Estimated by a model fitted to DFT

[estimated HSE06] α-quartz SiO2, vacant O site as a nearest neighbour of substitutional Sb on the Si site (remark: shallow levels aren't counted): +1/0 thermodynamic level (from VBM) = 4.77 eV
[ML-predicted HSE06] rutile SnO2, substitutional N on the O sublattice beside a Lu atom occupying a Sn site (remark: shallow levels aren't counted): E(+4/+3) − E_VBM = 0.95 eV
[ML-estimated HSE06] corundum (Al2O3), extra, interstitial carbon atom beside a missing oxygen atom (remark: shallow levels aren't counted): +4/+3 level, VBM-referenced = 1.92 eV
[estimated HSE06] monoclinic HfO2 (P21/c), nearest-neighbour configuration of an interstitial N atom and Cu at a site normally held by Hf (remark: shallow levels aren't counted): position of the -2/-3 level above the VBM = 3.56 eV